Surrogate-model predictions

R-3m KTbS2(10-14) covered by Pm-3m YZn(110) / ML-estimated r2SCAN+rVV10 (remark: this method failed a lab check: work of separation) / W_sep: 1.3 J m-2
Cmcm NiB(010) covered by Aem2 Ta3S2(010) / ML-estimated r2SCAN+rVV10 / W_sep: 0.7 J m-2
Pm-3m BaNbO3(110) on Pmmn Ag3Sn(100) / ML-estimated r2SCAN+rVV10 / W_sep: 1 J m-2
Pm-3m CoGa(111) covered by Im-3m V(100) / ML-estimated r2SCAN+rVV10 / W_sep: 5.1 J m-2
P21/c MoO2(10-1) on P42/mnm Bi2MgO6(101) / ML-estimated r2SCAN+rVV10 (remark: this method failed a lab check: work of separation) / W_sep: 2.8 J m-2
Fm-3m Ag(100) on I41/amd Mg2NF(001) / ML-estimated r2SCAN+rVV10 (remark: this method failed a lab check: work of separation) / W_sep: 1.2 J m-2
R-3m HgIn(01-12) on F-43m GaP(100) / ML-estimated r2SCAN+rVV10 (remark: this method failed a lab check: work of separation) / W_sep: 1.3 J m-2
Pnma TiB(210) covered by I41md NbAs(001) / ML-estimated r2SCAN+rVV10 / W_sep: 4.3 J m-2